(210)-oriented orthorhombic MgH₂MoO₃ surface (No. 33), from the bulk band edges | ML-DFT-HSE06 | E_vac − E_VBM 6.47 eV
CoGe₂(201) (Cmce) deposited on TiSi₂(021) (Cmcm) | ML-r2SCAN+rVV10 (remark: this method failed a lab check) | work of separation W_sep 2.47 J m-2
trigonal LiGa₈Ag₇S₁₆ (No. 156) | ML-DFT-r2SCAN | E_f -0.61 eV per atom
amorphous BaAlBOx (Ba:Al:B = 74:19:7) | ML-r2SCAN+rVV10 (remark: a learned potential made the glass) | ΔEf -3.01 eV per atom
orthorhombic Ti₃MoN₅ (No. 51) | ML-DFT-r2SCAN | predicted E_gap 0.00 eV
2L-LaIBr₂ | ML-r2SCAN+rVV10 (remark: this method failed a lab check) | ideal work of separation 0.236 J m-2
amorphous Mo51Si49 oxynitride with 16% N | ML-DFT-r2SCAN (remark: a learned potential made the glass) | εs 8.9
(110)-oriented orthorhombic Er(OH)Se surface (No. 58) | ML-DFT-r2SCAN | specific surface energy 0.51 J m-2
HgZn7Se8 (F-43m), Li on Zn's site | ML-DFT-HSE06 (remark: further charges may be stable) | trap level Et − Ev (0/−) 0.06 eV
P (Cmce), Ge on P's site, in the growth that favours it most | ML-r2SCAN+rVV10 with HSE06 band edges (remark: further charges may be stable) | defect formation energy at mid-gap 0.50 eV
triclinic Be₃Zn₃Te₄S₂ (No. 1) | ML-DFT-r2SCAN | hole effective mass mh* 0.53 m_0
tetragonal CsCaH₂F (No. 123), interstitial calcium (Caᵢ) | ML-DFT-HSE06 (remark: further charges may be stable) | trap level Et − Ev (+/0) 3.84 eV
Ga4Br3Cl9 (C2/m) | ML-r2SCAN+rVV10 | hole effective mass mh* 8.2 m_0
(011)-oriented orthorhombic WONCl surface (No. 62) | ML-r2SCAN+rVV10 | E_vac − E_VBM 8.02 eV
triclinic B₁₆H₂₂N₂ (No. 2) | ML-r2SCAN+rVV10 | CBM effective mass 4.1 m_0
NbAl₃/CdTe(110) | ML-DFT-r2SCAN | interfacial energy σ 1.35 J m-2
AgMg2GaS4 (I-42m) | ML-DFT-r2SCAN | modulus of rigidity 20.9 GPa
amorphous Ge–As–Se (30 at.% Ge, 34 at.% As and 36 at.% Se) | ML-r2SCAN with HSE06's shift (remark: a learned potential made the glass; this method failed a lab check) | predicted Tauc gap 0.98 eV
Y5Nb4B6O15 (C2) | ML-r2SCAN+rVV10, quasi-harmonic to first order | αV/3 at 300 K (r2SCAN) 4.5 10⁻⁶/K
orthorhombic As₂Te₃ (No. 36), Te–As antisite pair, charge: 0 | ML-r2SCAN+rVV10 | total energy change on exchanging the positions of two nearby atoms 0.82 eV
monoclinic Nd₆Be₃CdCO₁₁ (No. 4) | ML-DFT-r2SCAN | hole effective mass mh* 3.5 m_0
Cs2NiCu (P-3m1), (10-10) surface | ML-r2SCAN+rVV10 | specific surface energy 0.16 J m-2
tetragonal MgTiN₂ (No. 129) | ML-GW (G0W0@r2SCAN) | predicted E_gap 1.64 eV
amorphous As–S (54 at.% As and 46 at.% S) | ML-r2SCAN+D3 (remark: a learned potential made the glass) | predicted bandgap without tail states 1.84 eV